cubic BaKP in F-43m was studied in ML-r²SCAN, where its bulk elastic modulus equals 25.1 GPa.